Neural-network predictions:

With ML-r2SCAN meta-GGA, we obtain for Sr2PtIn10 intermetallic (#139) a D(EF) with spin-orbit interaction of 0.30 per eV per atom.